Estimated by a model fitted to DFT

* film of Y₃Ge₅ (010) on SrGa₄ (101): ML-r2SCAN+rVV10 work of separation per unit area 1.48 J m⁻²
* Na (110) on ZnTiO₃ (10−14) (ilmenite type): ML-r2SCAN+rVV10 (remark: this method failed a lab check: a work of adhesion's change between two substrates) interface separation energy 1.15 J m⁻²
* Mg (0001) on CaWO₄ (112) (scheelite type): ML-r2SCAN+rVV10 (remark: this method failed a lab check: a work of adhesion's change between two substrates) interface separation energy 0.63 J m⁻²
* film of NbTe₄ (100) on MgAg (110): ML-r2SCAN+rVV10 work of separation per unit area 1.02 J m⁻²
* film of Pt₂Si (112) on BeTe (110): ML-r2SCAN+rVV10 (remark: this method failed a lab check: work of separation) work of separation per unit area 1.36 J m⁻²
* film of NbIr₃ (111) on Ta₄AlC₃ (0001): ML-r2SCAN+rVV10 work of separation per unit area 5.67 J m⁻²
* film of MoP₂ (010) on AgInO₂ (01-12): ML-r2SCAN+rVV10 (remark: this method failed a lab check: work of separation) work of separation per unit area 1.3 J m⁻²
* Cmcm ZrGe2(001) on I4/m Hf5Te4(110): ML-r2SCAN+rVV10 work of separation per unit area 1.76 J m⁻²
* Fm-3m SnTe(110) on F-43m Li2AgSb(110): ML-r2SCAN+rVV10 work of separation per unit area 0.89 J m⁻²
* film of tetragonal HfO₂ (001) on CsS (011): ML-r2SCAN+rVV10 work of separation per unit area 0.36 J m⁻²
* Im-3m Li(110) on I4/mmm SrGa4(101): ML-r2SCAN+rVV10 work of separation per unit area 1.89 J m⁻²
* film of Ag (100) on Ti₂N (111): ML-r2SCAN+rVV10 work of separation per unit area 2.87 J m⁻²